Rough figures, taken from calculations and perturbed at random.

The short answer is that the approximate HSE06 with spin–orbit coupling electron barrier from Ge into Si0.15625Ge0.8125Sn0.03125 for the Ge/Si0.15625Ge0.8125Sn0.03125 heterojunction, pseudomorphic on Ge(001) is about 0.0 eV.
[approximate HSE06 with spin–orbit coupling] The electron barrier from AlSb into In0.0625Ga0.9375Sb for the AlSb/InxGa1−xSb (x = 0.0625) heterojunction, pseudomorphic on InAs(110) is about -0.33 eV.
Question: For the AlxGa1−xN (x = 0.4375)/AlxGa1−xN (x = 0.125) heterojunction, pseudomorphic on AlN(0001), what is the electron barrier from Al0.4375Ga0.5625N into Al0.125Ga0.875N in approximate HSE06 with spin–orbit coupling? Answer: -0.64 eV.
The electron barrier from In0.75Ga0.25P into GaAs0.4375P0.5625 obtained with approximate HSE06 with spin–orbit coupling for the InxGa1−xP (x = 0.75)/GaAs1−xPx (x = 0.5625) heterojunction, pseudomorphic on GaAs(001) is about 0.5 eV.
For the electron barrier from SrHfO3 into Sr0.5Pb0.5SnO3 for the SrHfO3/SrxPb1−xSnO3 (x = 0.5) heterojunction, pseudomorphic on SrHfO3(001) (remark: this method failed a lab check: barrier for electrons), the approximate dielectric-dependent hybrid with spin–orbit coupling value is -2.42 eV.
If you need the electron barrier from Mg0.1875Zn0.8125O into Mg0.0625Zn0.9375O for the MgxZn1−xO (x = 0.1875)/MgxZn1−xO (x = 0.0625) heterojunction, pseudomorphic on GaN(10−10), approximate HSE06 with spin–orbit coupling gives about -0.2 eV.
